Rough figures, taken from calculations and perturbed at random

At the approximate hybrid DFT (HSE06) level, the F(N)–In(Ga) complex in wurtzite gallium(III) nitride shows a (2+/0) defect level above the top of the valence band of 2.8 eV.

According to approximate hybrid DFT (HSE06), the Ca(Zr)–Sc(Zr) complex in m-zirconium oxide (remark: the host may rearrange around Ca_Zr–Sc_Zr(-1)) has a (-/3-) defect level above the top of the valence band of 1.67 eV.